Estimates for ideal, clean interfaces

We ran ML-r²SCAN+rVV10 on TmTl(100) (Pm-3m) with a TiO(201) (C2/m) overlayer and found that its work of separation is 2.89 J/m². When CuAl2(110) (I4/mcm) with a ZrSiSe(001) (P4/nmm) overlayer is calculated with ML-r²SCAN+rVV10, the work of separation is 0.6 J/m². We ran ML-r²SCAN+rVV10 on Ti3AlN(110) (Pm-3m) with a Co2FeAl(110) (Fm-3m) overlayer and found that its work of separation is 4.59 J/m². We ran ML-r²SCAN+rVV10 on Ga(111) (Cmce) with a TaN(11-20) (P-62m) overlayer and found that its work of separation is 1.71 J/m².